Approximate values from a learned model (not simulated directly):

monolayer WSi2N4 on RhTe2 was studied in ML-r2SCAN+rVV10, where its unrelaxed work of adhesion equals 0.29 J/m^2.

Within ML-HSE06 hybrid DFT, Al on the C site (Al_C) in C5H6N2S in C2/c (remark: further charges may be stable) is found to have a (−1/0) level relative to the valence band maximum of 1.99 eV.

Within ML-r2SCAN meta-GGA, BaZr(PO4)2 in P-3m1 is found to have a G of 40.3 GPa.

The (110) surface plane of AgSrVSe4 in Pnma (from the bulk band edges) was studied in ML-r2SCAN meta-GGA, where its valence band maximum below the vacuum level equals 5.78 eV.